Learned estimates of DFT results for real and hypothetical materials (not first-principles results).

Task: estimate the ML-HSE result for Cd3AsI2Cl (space group Pm, monoclinic).
Answer: predicted band gap E_g 1.78 eV

Q: What does ML-r2SCAN with HSE06's shift give for B0.28Ti0.27Nb0.25Bi0.2O1.885 glass (remark: a learned potential made the glass; this method failed a lab check)?
A: The predicted Tauc band gap is 3.99 eV.

Task: estimate the ML-r²SCAN result for a (201)-oriented surface of gadolinium hafnium boride Gd2HfB4 (space group C2/m, monoclinic).
Answer: workfunction 2.97 eV

Q: What does ML-HSE give for substitutional P on the Cr site in Cr2O3(AsO4)2 (space group C2/c, monoclinic) (remark: further charges may be stable)?
A: The (0/-1) CTL above the VBM is 2.37 eV.